## 1T-TaSe2 contact to 1L-MoTe2
ML-r²SCAN+rVV10 results
W_ad (unrelaxed): 0.3 J/m²

## C8H20I2CoN4O4 [P-1]
ML-r²SCAN+rVV10 results
electron effective mass: 36 m_0

## orthorhombic Mg2ZrPd [Cmcm, No. 63]
ML-r2SCAN meta-GGA results
shear elastic modulus: 33 GPa

## trigonal Si3H4 [P3, No. 143]
ML-r2SCAN meta-GGA results
estimated energy band gap: 2.5 eV

## cubic CaSe(100) on a tetragonal CaMoO4(001) substrate
ML-r²SCAN+rVV10 with HSE06 band edges results
barrier height for holes going from the film to the substrate: 3.5 eV

## Ba7NbGa25Ru5O14 [Cmcm]
ML-r2SCAN meta-GGA results
plasma frequency ω_p: 1.3 eV

## two-layer CaCl2O4
ML-r²SCAN+rVV10 results
remark: this method failed a lab check
W_sep: 0.31 J/m²

## In6Bi2N2O17 [C2/c]
ML-HSE06 hybrid DFT results
formation energy per atom: -1.1 eV per atom

## Pd impurity in Ru at T = 500 K
ML-r2SCAN meta-GGA results
free energy of solute segregation to grain boundaries: -0.4 eV

## monoclinic HgZn2PdO4 [P2/m, No. 10], native mercury interstitial
ML-HSE06 hybrid DFT results
remark: further charges may be stable
acceptor ionization energy (−1/0): 1.6 eV

## a-SrO-HfO2 (molar ratio 58:42)
ML-r²SCAN with HSE06's shift results
remark: a learned potential made the glass; this method failed a lab check
estimated Tauc band gap: 5.1 eV

## ZnS1−xTex (x = 0.6875)/InAs1−xPx (x = 0.9375) heterostructure, (001) orientation, at the in-plane lattice constant of GaAs
ML-HSE06 with spin–orbit coupling results
remark: this method failed a lab check
barrier height for holes going from the first layer to the second layer: 0.3 eV

## rhombohedral Li4RuH6 [R-3c, No. 167]
ML-r²SCAN+rVV10 results
hole effective mass m_h*: 9 m_0

## monoclinic SnTi2O6 [C2/m, No. 12], native titanium interstitial
ML-HSE06 hybrid DFT results
remark: further charges may be stable
transition level ε(0/+1) measured from the VBM: 3.6 eV

## Fm-3m NbC(100) on Fm-3m Ac(111)
ML-r²SCAN+rVV10 results
remark: this method failed a lab check
ideal work of separation: 2.1 J/m²

## Zn impurity in Ta at T = 450 K
ML-r2SCAN meta-GGA results
free energy of solute segregation to grain boundaries: -0.8 eV